formula, symmetry, system, theory, remark, result
RuZn3 in contact with aluminum antimonide (001), -, -, ML-DFT-r2SCAN, -, areal energy density of the interface 0.8 J m-2
chromium in contact with α-Ga2O3 (11-20), -, -, ML-r2SCAN with HSE06 band edges, this method failed a lab check, Schottky barrier Φ_n 0.3 eV
"crystalline Ti3MoC4/amorphous zirconia interface, with 2 interfacial O atoms per nm²", -, -, ML-DFT-r2SCAN, a learned potential made the glass; this method failed a lab check, effective work function 3.8 eV
cubic Gd2MgSiO6, Fm-3m, -, ML-DFT-r2SCAN, -, estimated band gap 4.1 eV
SrYTlSe3, Pnma, (101) surface, ML-r2SCAN+rVV10, -, IP 4.9 eV
tetragonal Y2ScZnN, P4/mmm, -, ML-DFT-PBEsol, -, estimated band gap 0.0 eV
Er2TiMnSi2, P-4m2, -, ML-DFT-r2SCAN, -, formation energy per atom -0.7 eV per atom
monoclinic Ca4Ga5As, P21/m, -, ML-DFT-r2SCAN, without LO-TO splitting, highest-frequency Γ mode without LO–TO splitting 253 cm-1
a-GaSiP (atomic ratio Ga:Si:P = 16:54:30), -, -, ML-r2SCAN+rVV10, a learned potential made the glass, E_form 0.0 eV per atom
amorphous Si45Ta38Al11Sc6 oxide, -, -, ML-DFT-r2SCAN, a learned potential made the glass, estimated electronic gap counting tail states 3.9 eV
rhombohedral Mg2ZnTe3, R3, T/K = 300, ML-DFT-r2SCAN, -, isotopically pure κ_ph 8 W/mK
Ag2C4SBr10, C222, -, ML-r2SCAN+rVV10, -, electron band mass 2.2 m_e
cubic cobalt disilicide (111)/tetragonal Si3Ge (112) [diamond structure (110)] contact, -, -, ML-r2SCAN+rVV10 with HSE06 band edges, this method failed a lab check, Schottky barrier Φ_n 0.4 eV
monoclinic TlZn2AlS4, P21/c, -, ML-DD-r2SCANH with spin-orbit coupling, -, estimated band gap 3.8 eV
yttrium scandate/lead titanate grown on PrScO3(001), -, -, an ML model of a dielectric-dependent hybrid + spin-orbit coupling, this method failed a lab check, CBO (PbTiO3 relative to YScO3) -3.0 eV
Nb, P63/mmc, dilute La solute, ML-DFT-r2SCAN, -, enthalpy of solution from the pure element 2.0 eV
largely disordered MoTl/amorphous hafnium silicate interface, -, -, ML-DFT-r2SCAN, a learned potential made the glass, unrelaxed W_sep 0.5 J m-2
single-layer tungsten disulfide on a niobium diselenide electrode, -, -, ML-r2SCAN+rVV10, -, unrelaxed work of adhesion 0.3 J m-2
monoclinic ScTa6Ge, Pm, -, ML-DFT-r2SCAN, -, incompressibility 171 GPa
hexagonal Ti2PTe2, P63/mmc, -, ML-r2SCAN+rVV10, -, formation energy per atom -1.0 eV per atom
Y3Ba2AlGe2O12, I41/acd, -, ML-DFT-r2SCAN, -, formation energy per atom -3.1 eV per atom
largely disordered CaCd/amorphous alumina interface, -, -, ML-DFT-r2SCAN, a learned potential made the glass; this method failed a lab check, effective work function 3.3 eV
hexagonal Zn2BiPdO7, P-6m2, "point defect V_O⁰, in the oxygen-rich limit", ML-DFT-r2SCAN, -, energy of formation 0.3 eV
iridium in contact with O-terminated diamond (100), -, -, ML-DFT-r2SCAN, -, areal energy density of the interface 1.5 J m-2
orthorhombic Ag2SnTeSe2, Cmc21, -, ML-r2SCAN+rVV10, -, shear elastic modulus 11 GPa
Sc8In6C3N18, P-1, -, ML-DFT-r2SCAN, -, r2SCAN electronic dielectric constant 6.8
aluminum arsenide/AlAs0.5625P0.4375 grown on GaAs0.5625P0.4375(001), -, -, ML-HSE06 + spin-orbit coupling, this method failed a lab check, CBO (AlAs0.5625P0.4375 relative to AlAs) -0.1 eV
triclinic Mg14CdMnO16, P-1, -, ML-r2SCAN+U, -, m_h 10 m_e
tetragonal VRh2Fe, P4/mmm, (112) facet, ML-DFT-r2SCAN, -, E_ads of CO (r2SCAN) -2.1 eV
cubic LaYRuPd, F-43m, -, ML-DFT-r2SCAN, -, estimated band gap 0.0 eV
orthorhombic LiMgInO3, Pccn, -, ML-r2SCAN and HSE06, -, low-frequency dielectric constant 14
tetragonal tin dioxide (100) with a cubic MgAu (110) overlayer, -, -, ML-r2SCAN+rVV10, this method failed a lab check, work of separation per unit area 1.9 J m-2